Crystal & Space group & System & Method & Remark & Result \\
\hline
ZnS$_{0.5625}$Se$_{0.125}$Te$_{0.3125}$/Al$_{0.4375}$Ga$_{0.5625}$As$_{0.8125}$Sb$_{0.1875}$ heterojunction (substrate: GaAs(001)) & - & - & ML-HSE06 + spin-orbit coupling & this method failed a lab check & hole barrier from the first layer into the second -0.70 eV \\
CsSb(PO$_4$)$_2$ & #147 & - & ML-r2SCAN meta-GGA & - & static permittivity 6.41 \\
Zn2MnWS6 & P21 & at 300 K & ML-r2SCAN+rVV10 & - & isotopically pure lattice thermal conductivity 5.2 W/(m K) \\
Ti3AlC2 on 4H-SiC(000-1) & - & - & ML-r2SCAN with HSE06 band edges & this method failed a lab check & electron barrier 0.49 eV \\
Nd$_2$MoO$_6$ & #15 & - & ML-r2SCAN meta-GGA & - & mean electron mass 7.9 electron masses \\
TiFeNi$_6$ & #123 & (100) face & ML-r2SCAN meta-GGA & - & work function 4.52 eV \\
β-Al0.5Ga1.5O3/β-Al0.75In0.25GaO3 on β-Al0.25Ga1.75O3(010) & - & - & an ML model of a dielectric-dependent hybrid + spin-orbit coupling & this method failed a lab check & electron barrier from the first layer into the second 0.02 eV \\
cubic Pd(111)/tetragonal PtS(101) & - & - & ML-r2SCAN+rVV10 with HSE06 band edges & this method failed a lab check & electron barrier 0.80 eV \\
orthorhombic LaOS(111) covered by cubic PrPt$_2$(110) & - & - & ML-r2SCAN+rVV10 & this method failed a lab check & work of separation 2.04 J/m² \\
Sc$_4$Ni$_2$C & #227 & (100) face & ML-r2SCAN meta-GGA & - & work function 3.23 eV \\
a-Ca$_{14.9}$Ta$_{12.9}$Mg$_{12.5}$O$_{59.7}$ & - & - & ML-r2SCAN+rVV10 & a learned potential made the glass & Young's modulus 94 GPa \\
HoSBr & #59 & - & ML-r2SCAN+rVV10 & - & energy of formation -2.31 eV per atom \\
Ti$_2$FeNiCo$_2$Sc$_2$ & #115 & - & ML-r2SCAN meta-GGA & - & plasma frequency 4.32 eV \\
Cu$_2$Ge$_3$O$_8$ & #12 & (001) face & ML-r2SCAN+U & - & ionization potential 7.07 eV \\
MgBaSe$_2$ & #156 & selenium interstitial (Se$_{i}$) & ML-r2SCAN+rVV10 with HSE06 band edges & further charges may be stable & transition level above valence band (+1/0) 0.55 eV \\
cubic YNiSb(110) covered by tetragonal Ti$_5$Se$_4$(110) & - & - & ML-r2SCAN+rVV10 & this method failed a lab check & work of separation 1.21 J/m² \\
Sc$_3$Co$_8$Pt & #160 & - & ML-r2SCAN meta-GGA & - & plasma frequency 2.91 eV \\
MgCdTe2Se2 & P-1 & (1-10) surface & an ML model of the study of adsorption in HSE06+D4 (starting from r2SCAN+rVV10's structures) & - & adsorption energy of S by HSE06+D4 0.14 eV \\
Ba$_4$Zr$_3$Ti$_3$Ag$_2$As$_8$ & #115 & - & ML-r2SCAN meta-GGA & - & shear modulus 29.2 GPa \\
Ba$_3$(AlO$_3$)P & #194 & barium-site gadolinium (Gd$_{Ba}$), under the most favorable growth conditions for the defect & ML-r2SCAN with HSE06 band edges & further charges may be stable & formation energy with Fermi level in mid gap 0.23 eV \\
InScN$_2$ & #122 & nitrogen on the indium site (N$_{In}$) & ML-HSE06 hybrid DFT & further charges may be stable & transition level above valence band (0/-1) 2.17 eV \\
BiTi2O6 & P-1 & - & ML-r2SCAN+rVV10 & - & mean electron mass 1.78 electron masses \\
Zr(0001) on BeO(11−20) (wurtzite structure) & - & - & ML-r2SCAN+rVV10 with HSE06 band edges & - & electron barrier 4.51 eV \\
orthorhombic CoAsS(010) on a tetragonal BaSrTi$_2$O$_6$(110) [perovskite (100)] substrate & - & - & ML-r2SCAN+rVV10 with HSE06 band edges & - & valence offset (film less substrate) 0.49 eV \\
Cd$_2$Zn$_2$Te$_3$S & #5 & (10$\bar{1}$) face, from the bulk band edges & ML-r2SCAN+rVV10 & - & ionization potential 5.55 eV \\
Rb$_3$V$_3$Zn$_4$Cu$_2$Se$_{12}$ & #11 & - & ML-r2SCAN meta-GGA & without LO-TO splitting & top optical phonon 353 cm⁻¹ \\
Sr$_4$Ta$_3$VO$_{12}$ & #148 & - & ML-r2SCAN meta-GGA & - & bulk modulus 163 GPa \\
HfZrO$_{x}$N$_{y}$ glass (Hf:Zr = 91:9, O:N = 61:39) & - & - & ML-r2SCAN+rVV10 & a learned potential made the glass & density 9.63 g/cm³ \\
TiCo$_2$Ge & #139 & (001) face & ML-BEEF-vdW, on RPBE's structures & - & adsorption energy of H by BEEF-vdW -0.43 eV \\
Os(0001) bonded to Ta$_2$C(0001) (anti-CdI2 structure) & - & - & ML-r2SCAN+rVV10 & this method failed a lab check & work of separation 6.40 J/m² \\
TiAl(101) bonded to B-terminated TaB$_2$(0001) (aluminium diboride structure) & - & - & ML-r2SCAN+rVV10 & this method failed a lab check & work of separation 4.28 J/m² \\
amorphous Al54Zr33Cu13 oxide & - & - & ML-r2SCAN+rVV10 & a learned potential made the glass & formation energy -3.21 eV/atom \\